{"compound": "Fm-3m KI(110)/R-3c Ga₂O₃(0001) heterojunction", "method": "ML-r2SCAN+rVV10 with HSE06 band edges", "hole barrier from KI into Ga₂O₃ [eV]": 1.20}
{"compound": "R3m Sb2TeSe2(0001) on R-3m Bi2Te2Se(0001), fit 2", "method": "ML-r2SCAN+rVV10 with HSE06 band edges", "hole barrier from Sb₂TeSe₂ into Bi₂Te₂Se [eV]": 0.30}
{"compound": "R3m GeTe(11-20)/C2/c Y₂SiO₅(10-1) heterojunction", "method": "ML-r2SCAN+rVV10 with HSE06 band edges", "hole barrier from GeTe into Y₂SiO₅ [eV]": 4.02}
{"compound": "P4₂/nmc ZrO₂(100)/Cmc2₁ Si₂N₂O(110) heterojunction", "method": "ML-r2SCAN+rVV10 with HSE06 band edges", "hole barrier from ZrO₂ into Si₂N₂O [eV]": -1.32}
{"compound": "P63/mmc WSe2(0001) on P4/nmm ThOS(001)", "method": "ML-r2SCAN+rVV10 with HSE06 band edges", "hole barrier from WSe₂ into ThOS [eV]": 1.54}
{"compound": "C2/c Lu₂SiO₅(11-1)/R3m BaTiO₃(11-20) heterojunction, coincidence cell 2", "method": "ML-r2SCAN+rVV10 with HSE06 band edges", "hole barrier from Lu₂SiO₅ into BaTiO₃ [eV]": -0.38}
{"compound": "I4/mmm Na₄OI₂(001)/R-3m RbDyS₂(10-14) heterojunction", "method": "ML-r2SCAN+rVV10 with HSE06 band edges", "remark": "4f levels left out", "hole barrier from Na₄OI₂ into RbDyS₂ [eV]": -0.03}
{"compound": "R-3m RbTmS₂(10-14)/P2₁/c Ba₃As₁₄(010) heterojunction", "method": "ML-r2SCAN+rVV10 with HSE06 band edges", "remark": "4f levels left out", "hole barrier from RbTmS₂ into Ba₃As₁₄ [eV]": -0.54}
{"compound": "Fm-3m BaTe(100) on Fm-3m HfO2(111)", "method": "ML-r2SCAN+rVV10 with HSE06 band edges", "hole barrier from BaTe into HfO₂ [eV]": 2.89}
{"compound": "R-3m KPrS2(0001) on Fd-3m Ge(111)", "method": "ML-r2SCAN+rVV10 with HSE06 band edges", "remark": "4f levels left out", "hole barrier from KPrS₂ into Ge [eV]": -0.47}
{"compound": "P2₁2₁2₁ BeO₂H₂(001)/R-3m Sb₂Te₃(0001) heterojunction", "method": "ML-r2SCAN+rVV10 with HSE06 band edges", "hole barrier from BeO₂H₂ into Sb₂Te₃ [eV]": -4.03}
{"compound": "Fd-3m MgAl₂O₄(100)/Imma Zn₂SnO₄(001) [spinel (100)] heterojunction", "method": "ML-r2SCAN+rVV10 with HSE06 band edges", "hole barrier from MgAl₂O₄ into Zn₂SnO₄ [eV]": -1.14}
{"compound": "Pm-3m BaZrO3(100) on P4mm BaTiO3(100), fit 2", "method": "ML-r2SCAN+rVV10 with HSE06 band edges", "hole barrier from BaZrO₃ into BaTiO₃ [eV]": -0.29}
{"compound": "P-3m1 ZrS₂(0001)/C2/m Ga₂O₃(100) heterojunction, coincidence cell 2", "method": "ML-r2SCAN+rVV10 with HSE06 band edges", "hole barrier from ZrS₂ into Ga₂O₃ [eV]": 1.02}
{"compound": "I4/mcm AgAuF₄(110)/R-3m LaCuO₂(01-12) heterojunction", "method": "ML-r2SCAN+rVV10 with HSE06 band edges", "hole barrier from AgAuF₄ into LaCuO₂ [eV]": -0.80}
{"compound": "Cmce Ba₅Sb₄(100)/C2/m Ga₂O₃(100) heterojunction", "method": "ML-r2SCAN+rVV10 with HSE06 band edges", "hole barrier from Ba₅Sb₄ into Ga₂O₃ [eV]": 3.53}
{"compound": "P4/nmm LaOF(100) on I-42d CuGaSe2(101), fit 2", "method": "ML-r2SCAN+rVV10 with HSE06 band edges", "hole barrier from LaOF into CuGaSe₂ [eV]": -2.01}
{"compound": "I4/mmm Cs₂HgO₂(001)/Cmce LaOS(201) heterojunction", "method": "ML-r2SCAN+rVV10 with HSE06 band edges", "hole barrier from Cs₂HgO₂ into LaOS [eV]": -0.76}
{"compound": "I-42m Cu2HgGeS4(110) on R-3m Ba2NF(10-14)", "method": "ML-r2SCAN+rVV10 with HSE06 band edges", "hole barrier from Cu₂HgGeS₄ into Ba₂NF [eV]": -0.27}
{"compound": "C2/m Sb2AsS2(20-1) on P42/nmc HfO2(001)", "method": "ML-r2SCAN+rVV10 with HSE06 band edges", "hole barrier from Sb₂AsS₂ into HfO₂ [eV]": 4.38}
{"compound": "P2₁/c ZnAs₂(100)/Cmce Bi₂SO₆(010) heterojunction", "method": "ML-r2SCAN+rVV10 with HSE06 band edges", "hole barrier from ZnAs₂ into Bi₂SO₆ [eV]": 2.57}
{"compound": "P4₂/mnm Bi₂MgO₆(110)/I4/mmm Sr₂ZnN₂(001) heterojunction", "method": "ML-r2SCAN+rVV10 with HSE06 band edges", "hole barrier from Bi₂MgO₆ into Sr₂ZnN₂ [eV]": -1.52}
{"compound": "P42/nmc Zn3P2(001) on P63mc ZnO(11-20), fit 2", "method": "ML-r2SCAN+rVV10 with HSE06 band edges", "hole barrier from Zn₃P₂ into ZnO [eV]": 2.29}
{"compound": "F-43m BAs(111)A/Pnma Sr₂Si(100) heterojunction", "method": "ML-r2SCAN+rVV10 with HSE06 band edges", "hole barrier from BAs into Sr₂Si [eV]": 0.24}